Estimated by a model fitted to DFT

{"compound": "alpha-quartz SiO2", "space_group": "P3221", "system": "complex of N substituting for O and an O interstitial", "method": "surrogate HSE06", "neutral binding energy [eV]": 2.02}
{"compound": "bixbyite Y2O3", "system": "Cl on the O site paired with a O vacancy with charge +3", "method": "estimated HSE06", "energy barrier for diffusion (excluding formation) [eV]": 1.8}
{"compound": "Hf0.5Zr0.5O2 in hafnia's polar orthorhombic form, with Hf and Zr in alternate (001) planes", "system": "Cu_Hf-Mg_Hf complex", "method": "estimated HSE06", "remark": "shallow levels aren't counted", "ε(0/-1) referenced to the valence band edge [eV]": 0.94}
{"compound": "rutile GeO2", "system": "interstitial Cl beside a V_O vacancy", "method": "ML-predicted HSE06", "remark": "shallow levels aren't counted", "+3/+1 level below the conduction band minimum [eV]": 2.07}
{"compound": "3C-SiC", "space_group": "F-43m", "system": "Be at a Si site next to Ge substituting for C", "method": "ML-predicted HSE06", "energy lowering upon pairing, Be_Si(-2) + Ge_C(0) → Be_Si–Ge_C(-2) [eV]": 0.57}
{"compound": "diamond", "system": "N at a C site next to O at a C site", "method": "estimated HSE06", "binding energy when E_F lies at mid-gap [eV]": 2.95}
{"compound": "GaAs", "system": "diffusing C interstitials carrying total charge -2, zinc-blende", "method": "ML-estimated r2SCAN", "hopping barrier for long-range diffusion [eV]": 1.04}
{"compound": "hexagonal La2O3", "space_group": "P-3m1", "system": "Si on La's site next to interstitial vanadium (V, which isn't a vacancy)", "method": "ML-estimated HSE06 hybrid DFT", "remark": "shallow levels aren't counted", "charge-state transition level (+4/+6) referenced to the VBM [eV]": 1}